Rough figures, taken from calculations and perturbed at random.

In the approximate r2SCAN+rVV10 with HSE06 band edges description of cubic LaPb3(110) deposited on monoclinic La2SiO5(100) (remark: this method failed a lab check: a barrier's change between two metals on one substrate), the Schottky barrier Φ_n is about 1.67 eV.
Our approximate r2SCAN with HSE06 band edges estimate of the Schottky barrier Φ_n for ZrAg on diamond(110) (remark: this method failed its lab check) is 4.30 eV.
The approximate r2SCAN with hybrid band edges functional places the conduction-band offset ΔE_c (Ba0.8Al0.2O1.1 relative to 4H-SiC) for amorphous Ba0.8Al0.2O1.1 on 4H-SiC (remark: a learned potential made the glass; this method failed a lab check: barrier for electrons) at 0.33 eV.
Method: approximate r2SCAN+rVV10 with HSE06 band edges; property: Schottky barrier Φ_n; structure: Im-3m W(110) on Pm-3m LaAlO3(110) (remark: this method failed a lab check: a barrier's change between two metals on one substrate); value: about 0.63 eV.
Within approximate r2SCAN with HSE06 band edges, the Schottky barrier Φ_n for the TaB2/6H-SiC(0001) contact (remark: this method failed its lab check) comes to -0.04 eV.
What does approximate r2SCAN+rVV10 with HSE06 band edges give for the Schottky barrier Φ_n of hexagonal YSi2(10-10) deposited on cubic GaP(110) (remark: this method failed a lab check: a barrier's change between two metals on one substrate)? about 1.38 eV.
In the case of γ-Ni(111) deposited on orthorhombic Rb2P3(111) (remark: this method failed a lab check: a barrier's change between two metals on one substrate), the Schottky barrier Φ_n from approximate r2SCAN+rVV10 with HSE06 band edges is 0.50 eV.
